(001) tetragonal lutetium pyrogermanate surface, from the bulk band edges / ML-HSE06 / IP 7.35 eV
Ti6VPt2O16 (space group Pnma), (013) surface, from the bulk band edges / ML-r2SCAN / IP 5.32 eV
(10$\bar{1}$1) trigonal copper strontium oxide Cu$_{2}$SrO$_{3}$ surface (space group #164), from the bulk band edges / ML-r2SCAN / IP 4.16 eV
monoclinic SbSBr (antimony sulfobromide) (space group #14), (001) surface, from the bulk band edges / ML-HSE06 / IP 6.48 eV
BaNi3As2O8(OH)2 (space group R-3m), (0001) surface, from the bulk band edges / ML-r2SCAN+U / IP 4.75 eV
(11$\bar{2}$) monoclinic aluminum hafnium nitride AlHf$_{3}$N$_{5}$ surface (space group #11), from the bulk band edges / ML-HSE06 / IP 5.09 eV
(010) orthorhombic scandium niobium oxide ScNbO$_{3}$ surface (space group #44), from the bulk band edges / ML-r2SCAN / IP 3.64 eV
(10$\bar{1}$2) hexagonal cesium sodium aluminum antimonide Cs$_{6}$Na$_{3}$AlSb$_{4}$ surface (space group #194), from the bulk band edges / ML-r2SCAN+rVV10 / IP 2.36 eV
CrTiV2O10 (space group P-4m2), (113) surface, from the bulk band edges / ML-r2SCAN / IP 8.03 eV
(110) tetragonal cesium strontium hydride Cs$_{3}$SrH$_{5}$ surface (space group #140), from the bulk band edges / ML-r2SCAN / IP 3.30 eV
(131) monoclinic beryllium strontium sulfide Be$_{5}$SrS$_{6}$ surface (space group #12), from the bulk band edges / ML-HSE06 / IP 6.01 eV
(110) orthorhombic calcium iridium oxide Ca$_{3}$IrO$_{5}$ surface (space group #58), from the bulk band edges / ML-r2SCAN / IP 3.08 eV
(010) orthorhombic gadolinium magnesium oxide Gd$_{2}$MgO$_{4}$ surface (space group #64), from the bulk band edges / ML-HSE06 / IP 5.72 eV
TlCrO4F (space group C2/m), (001) surface, from the bulk band edges / ML-HSE06 / IP 9.70 eV
C7H3AgN2O6 (space group P21/c), (010) surface, from the bulk band edges / ML-r2SCAN+rVV10 / IP 6.18 eV
monoclinic Ta$_{2}$O$_{5}$ (tantalum pentoxide) (space group #15), (310) surface, from the bulk band edges / ML-r2SCAN / IP 7.97 eV
(011) triclinic strontium gallium oxide Sr$_{3}$Ga$_{4}$O$_{9}$ surface (space group #2), from the bulk band edges / ML-HSE06 / IP 6.95 eV
(100) orthorhombic cadmium beryllium oxide Cd$_{2}$BeO$_{3}$ surface (space group #44), from the bulk band edges / ML-r2SCAN / IP 5.73 eV
CdBe4Te5 (space group I-4m2), (100) surface, from the bulk band edges / ML-r2SCAN / IP 5.17 eV
HfSe4 (space group C2/c), (001) surface, from the bulk band edges / ML-r2SCAN+rVV10 / IP 5.26 eV
(11$\bar{1}$) monoclinic indium fluoride InF$_{2}$ surface (space group #15), from the bulk band edges / ML-r2SCAN / IP 5.37 eV
(132) orthorhombic calcium hafnium nitride CaHf$_{4}$N$_{6}$ surface (space group #63), from the bulk band edges / ML-r2SCAN / IP 4.18 eV
(101) orthorhombic Al$_{2}$Ba$_{2}$InS$_{5}$Se surface (space group #58), from the bulk band edges / ML-HSE06 / IP 5.02 eV
(100) monoclinic lithium cadmium tin sulfide Li$_{2}$CdSnS$_{4}$ surface (space group #4), from the bulk band edges / ML-r2SCAN+rVV10 / IP 6.65 eV